At the ML-r2SCAN with HSE06 band edges level, nitrogen on the oxygen site in LiC2O2 (space group C2/m, no. 12) (in the growth that favours it most) (remark: further charges may be stable) shows an E_form (EF at midgap) of 2.5 eV.